All values below are estimates from a machine-learned model of what the named method would give, not calculations or measurements. Some random noise has been added.

Within the ML-estimated HSE06 hybrid DFT approximation, the E<sub>b</sub> (neutral pair from neutral constituents, positive if bound) for the tungsten-titanium pair (W<sub>Ge</sub>–Ti<sub>i</sub>) in Ge takes the value 2.2 eV.
Going by ML-estimated HSE06 hybrid DFT, the binding energy (energy cost of separating the pair) for neutral pair from neutral constituents for a complex of platinum on the silicon site and interstitial scandium (Pt_Si–Sc_i) in zinc blende Si0.5Ge0.5 (compositionally ordered alloy) should be 1.7 eV.
For a system consisting of a vacancy decorated with one Ga on adjacent substitutional sites in silicon-I with the Ni_i defect attached, the ML-estimated HSE06 hybrid DFT trap binding energy (last interstitial only, all species neutral, positive if trapped) is 3.04 eV.
The ML-estimated HSE06 hybrid DFT functional places the interstitial detachment energy (cost of moving the added interstitial far from the cluster, all species neutral) for a single Li interstitial added to the dopant-decorated vacancy Si3V in Ge (germanium) at 1.2 eV.
For the total cluster binding energy for a monovacancy with three C and one Zn substituted in its first shell in diamond-cubic Ge (Fd-3m) (remark: all defects neutral), the ML-estimated HSE06 hybrid DFT value is 1.5 eV.
The value we adopt for the ML-estimated HSE06 hybrid DFT E_b for neutral pair from neutral constituents (positive if bound) of the F–Na complex (F_Ge–Naᵢ) in zinc-blende SiGe (compositionally ordered alloy) is 1.9 eV.
For a vacancy whose nearest neighbours include three C in α-Ge after capturing the Ni interstitial (remark: all defects neutral), the incremental interstitial binding energy at the ML-estimated HSE06 hybrid DFT level of theory is about 3.2 eV.
If ML-estimated HSE06 hybrid DFT is used for O on Si's site next to interstitial Ti in diamond cubic Si (Fd-3m), the resulting binding energy of the complex for neutral defects (energy released on pairing) is 2.31 eV.
What does ML-estimated HSE06 hybrid DFT give for the total complex binding energy (summed formation energies of the neutral constituents minus that of the neutral cluster) of the PIn2V complex in diamond-cubic Ge (Fd-3m)? 3.1 eV.
Within ML-estimated HSE06 hybrid DFT, the pair binding energy for neutral pair from neutral constituents (> 0 is attractive) for interstitial Au next to interstitial Zn in diamond cubic Si (Fd-3m) comes to 1.3 eV.
Our ML-estimated HSE06 hybrid DFT estimate of the neutral-interstitial binding energy for interstitial Zn held at the vacancy-dopant cluster TeV in Si-I is 4.89 eV.
ML-estimated HSE06 hybrid DFT binding energy Eb for neutral pair from neutral constituents (isolated defects minus complex) for In at a substitutional site next to Nb at a substitutional site in diamond cubic Si: 1.8 eV.
The entry for interstitial Au next to interstitial F in zinc-blende SiGe (F-43m, an ordered alloy) records the ML-estimated HSE06 hybrid DFT binding energy (isolated defects minus complex) for neutral defects as 1.3 eV.
